formula, symmetry, functional, atomization energy per atom with SOC [eV atom⁻¹]
Nb3CuAg3Hg2, "Amm2, No. 38", ML-r²SCAN, 3.49
TaSiSb2P5, P-3m1, ML-r²SCAN, 4.02
RbTlAg12I5F5, C2/m, ML-r2SCAN+rVV10, 2.83
Mg8IrAl2, "Immm, No. 71", ML-r²SCAN, 2.55
Y2PdCu3, "Pmm2, No. 25", ML-r²SCAN, 4.39
MnFe3Pt4, I4/mmm, ML-r²SCAN, 5.14
Y6Ge3AsS2, "Pca21, No. 29", ML-r²SCAN, 5.28
Ni2WIn, "P4/mbm, No. 127", ML-r²SCAN, 4.72
Hf5WTi6, Immm, ML-r²SCAN, 5.38
SnPd2RhSe2, "P63/mmc, No. 194", ML-r2SCAN+rVV10, 4.21
Ca5CuAu4, P4/mmm, ML-r²SCAN, 3.53
Ba4Sr4Ag3IrPt, P4/mmm, ML-r²SCAN, 2.99